# Machine-learning estimates for materials that may not exist

Task: estimate the ML-r²SCAN result for the MoNi3/BP(110) interface.
Answer: specific interfacial energy 1.48 J/m^2

Q: What does ML-r2SCAN, quasi-harmonic to first order give for Sr2MgTaO5F (space group Cm)?
A: The average linear CTE at room temperature (r2SCAN) is 11.2 ppm/°C.

Q: What does ML-r²SCAN give for Sr2Sn3Rh (space group C2/c) (remark: without LO-TO splitting)?
A: The highest phonon wavenumber at q = 0 (without LO–TO splitting) is 196 cm^-1.

Task: estimate the ML-r²SCAN result for largely disordered Ba3Co/SiO2 (remark: a learned potential made the glass).
Answer: unrelaxed work of adhesion 2.90 J/m^2

Task: estimate the ML-r2SCAN+rVV10 result for TiAgBi (space group P63mc).
Answer: estimated band gap Eg 0.00 eV

Q: What does ML-r²SCAN give for the NiAl/α-Ga2O3(11-20) interface?
A: The specific interfacial energy is -2.47 J/m^2.

Q: What does ML-r²SCAN give for TiPd4In5 (space group P4/mmm)?
A: The estimated band gap Eg is 0.00 eV.

Q: What does ML-r²SCAN give for RuSr/Al2O3 (remark: a learned potential made the glass; this method failed a lab check)?
A: The effective metal work function is 3.29 eV.

Q: What does ML-HSE give for OsTcSe4 (space group P-1)?
A: The estimated band gap Eg is 0.73 eV.

Task: estimate the ML-r²SCAN result for CuPdSi (space group Pnma).
Answer: intraband plasma frequency 5.37 eV

Q: What does ML-r²SCAN give for Y5AlSe4 (space group I4/m)?
A: The intraband plasma energy at the r2SCAN level is 3.70 eV.

Q: What does ML-r²SCAN give for CsKHgO2 (space group I4mm) (remark: without LO-TO splitting)?
A: The highest phonon wavenumber at q = 0 (without LO–TO splitting) is 596 cm^-1.

Q: What does ML-r²SCAN give for LaCo4Ni5Sb (space group Cmcm)?
A: The room-temperature resistivity is 32.7 μΩ·cm.

Task: estimate the ML-HSE06 with spin–orbit coupling result for the InAlAs (In fraction 0.25)/GaP heterojunction on InP(110) (remark: this method failed a lab check).
Answer: conduction-band offset (GaP minus In0.25Al0.75As) -0.54 eV

Task: estimate the ML-r²SCAN result for caesium iodide (CsI) (space group Pm-3m).
Answer: G-modulus 7.8 GPa

Task: estimate the ML-r2SCAN+U+rVV10 result for RbTlNi2Cl8 (space group P-1).
Answer: effective hole mass 6.0 m₀

Task: estimate the ML-r2SCAN with HSE06 band edges result for Ta_O in yttrium oxyorthosilicate (Y2SiO5) (space group C2/c) (in the growth that favours it most) (remark: further charges may be stable).
Answer: defect formation energy at mid-gap 3.05 eV

Q: What does ML-r²SCAN give for Pt3Mo/SiO2 (remark: a learned potential made the glass; this method failed a lab check)?
A: The effective metal work function is 4.88 eV.

Task: estimate the ML-r2SCAN+rVV10 result for Si36.1Sr6.9O12.5N44.4 glass (remark: a learned potential made the glass).
Answer: modulus of elasticity 163 GPa

Task: estimate the ML-r²SCAN result for crystalline NbZrC2/HfSiO4, with 4.5 interfacial O atoms per nm² (remark: a learned potential made the glass).
Answer: unrelaxed work of adhesion 1.97 J/m^2

Q: What does ML-LDA give for dititanium carbide (Ti2C) (space group P-3m1)?
A: The formation energy per atom is -0.70 eV per atom.

Q: What does ML-BEEF-vdW, on RPBE's structures give for the (110) face of Al2Te2S (space group Cmc21)?
A: The E_ads(N) from BEEF-vdW is 0.86 eV.

Q: What does ML-r2SCAN+rVV10 with HSE06 band edges give for Pm-3m VTc(110) on Fm-3m Li3Sb(111) (remark: this method failed a lab check)?
A: The electron injection barrier is 0.28 eV.

Task: estimate the ML-r2SCAN with HSE06 band edges result for Ni on Al's site in Al5C3N (space group P63/mmc) (in the growth that favours it most) (remark: further charges may be stable).
Answer: defect formation energy at mid-gap 2.99 eV